compound  space group  method  max. phononic bandgap width [cm^-1]
CaRuGa3 intermetallic  Cmcm, orthorhombic  ML-r2SCAN meta-GGA  2
cesium nickel selenide (Cs2Ni3Se4)  Ibam, orthorhombic  ML-r2SCAN+rVV10  21
calcium zinc titanium selenide (CaZn2Ti2Se7)  Imm2, orthorhombic  ML-r2SCAN meta-GGA  3
Ge3Li2O7  P21/m, monoclinic  ML-r2SCAN meta-GGA  7
ordered Sr0.5Ca3.5Ta2O9  I-43m, cubic  ML-r2SCAN meta-GGA  56
ZrTi21Ga7Ag5 intermetallic  P4/mmm, tetragonal  ML-r2SCAN meta-GGA  4
TlCuH3  P21/c  ML-r2SCAN+rVV10  837
osmium titanium silicide (Os2TiSi)  Fm-3m, cubic  ML-r2SCAN meta-GGA  13
Cu5Fe4Ge2S11  P-1, triclinic  ML-r2SCAN meta-GGA  26
strontium chloride (SrCl3)  P-1, triclinic  ML-r2SCAN+U+rVV10  56
MoSTe  P-6m2, hexagonal  ML-r2SCAN+rVV10  30
RbHf2(PO4)3  Cc  ML-r2SCAN meta-GGA  296